{"formula": "amorphous B0.8Sc0.2O1.5 on Si", "xc": "ML-r2SCAN with hybrid band edges", "remark": "a learned potential made the glass; this method failed a lab check", "conduction band offset (CBO, barrier for electrons) [eV]": 2.87}